Formula	Symmetry	System	Theory	Remark	Formation energy with Fermi level at valence band top (charge +1) [eV]
Sn₃RhF₃	R-3c, rhombohedral	point defect O_F, defect formation energy minimized over growth conditions	ML-r2SCAN with HSE06 band edges	further charges may be stable	0.66
Al₂SnB₂O₆F₂	I4₁/amd, tetragonal	point defect S_F, defect formation energy minimized over growth conditions	ML-r2SCAN with HSE06 band edges	further charges may be stable	2.06
Ca₃Sr₆Sb₂P₄	I-42m, tetragonal	point defect O_P, defect formation energy minimized over growth conditions	ML-r2SCAN with HSE06 band edges	further charges may be stable	0.87
GaAgSiSe₄	I-4, tetragonal	point defect Mn_Ga, defect formation energy minimized over growth conditions	ML-r2SCAN with HSE06 band edges	further charges may be stable	0.35
LaNO3	Pnma	interstitial H, in the growth that favours it most	ML-r2SCAN with HSE06 band edges	further charges may be stable	-1.29
SnSr₂S₄	Ama2, orthorhombic	point defect Hᵢ, defect formation energy minimized over growth conditions	ML-r2SCAN+rVV10 with HSE06 band edges	further charges may be stable	-0.61
AlCa₃Sb₃	Cmce, orthorhombic	point defect Sbᵢ, defect formation energy minimized over growth conditions	ML-r2SCAN+rVV10 with HSE06 band edges	further charges may be stable	1.78
AlLaO₃	Pnma, orthorhombic	point defect V_La, defect formation energy minimized over growth conditions	ML-r2SCAN with HSE06 band edges	further charges may be stable	5.03
In3AlSb4	P-43m	Pr on In's site, in the growth that favours it most	ML-r2SCAN+rVV10 with HSE06 band edges	further charges may be stable	2.60
LaSb₃O₉	Cmcm, orthorhombic	point defect Sb_La, defect formation energy minimized over growth conditions	ML-r2SCAN with HSE06 band edges	further charges may be stable	-0.25
CdCa₃S₄	Cm, monoclinic	point defect Sᵢ, defect formation energy minimized over growth conditions	ML-r2SCAN with HSE06 band edges	further charges may be stable	0.30
ZrF₄	P2₁/c, monoclinic	point defect Se_F, defect formation energy minimized over growth conditions	ML-r2SCAN with HSE06 band edges	further charges may be stable	-1.32